Surrogate-model predictions

crystal & symmetry & system & functional & result \\
\hline
Hf0.5Zr0.5O2 in hafnia's polar orthorhombic form, with Hf and Zr in alternate (001) planes & - & Ca on Hf's site next to Mg on Hf's site & ML-HSE06 & fixed-charge binding energy for Ca_Hf(0) + Mg_Hf(+1) → Ca_Hf–Mg_Hf(+1) 1.23 eV \\
wurtzite GaN & - & first-neighbour pair formed by Ga at an interstitial site and Ta substituting for Ga & estimated HSE06 & pair binding energy (Ta_Ga(0) + Ga_i(+1) + e⁻ → Ta_Ga–Ga_i(0)) 1.55 eV \\
zinc-blende GaAs & F-43m & complex of Mg on the Ga site and a C atom at an interstitial site & estimated HSE06 & pair binding energy for a Fermi level at mid-gap 0.42 eV \\
Si-I & - & Bi occupying one Si site as a nearest neighbour of Cd substituting for Si & ML-predicted HSE06 & defect-pair binding energy for Bi_Si(+1) + Cd_Si(-2) → Bi_Si–Cd_Si(-1) 1.2 eV \\
α-Al2O3 & - & complex of Be occupying one Al site and Ge substituting for Al at nearest-neighbour separation & estimated HSE06 & pair binding energy at total charge -4 -0.85 eV \\
α-quartz GeO2 & P3121 & single C atom replacing Ge next to one S atom in place of a host O atom & ML-predicted HSE06 & binding energy (attraction positive) for C_Ge(+1) + S_O(+2) → C_Ge–S_O(+3) 1.4 eV \\
polar orthorhombic HfO2 & - & Zr occupying one Hf site adjacent to Ni substituting for Hf & ML-predicted HSE06 & binding energy of the -3 complex 0.12 eV \\
InGaZnO4 & P2/m & P on Ga's site next to interstitial Na, an ordered alloy & estimated HSE06 & binding energy for all-neutral constituents 0.28 eV \\
monoclinic ZrO2 & - & Be_Zr-C_Zr pair & estimated HSE06 & pair binding energy (Be_Zr(+1) + C_Zr(+2) → Be_Zr–C_Zr(+3)) 1.29 eV \\
2H-WSe2 & P63/mmc & complex of Sc at a site normally held by W and the F_i defect at nearest-neighbour separation & ML-predicted HSE06 & binding energy (positive if they attract) (Sc_W(0) + F_i(-1) → Sc_W–F_i(-1)) 0.56 eV \\
wurtzite AlN & P63mc & nearest-neighbor pair of an extra, interstitial K atom and substitutional Hf on the Al sublattice & ML-HSE06 & binding energy of the neutral pair 1.41 eV \\
hexagonal La2O3 & - & Ca substituting for La and a single Li atom replacing La side by side & ML-HSE06 & binding energy in the neutral charge state 0.8 eV \\
wurtzite ZnO & - & nearest-neighbour pair of a single Te atom replacing O and the Sn-on-Zn substitution & ML-predicted HSE06 & energy gain upon Sn_Zn(+1) + Te_O(0) → Sn_Zn–Te_O(+1) 0.02 eV \\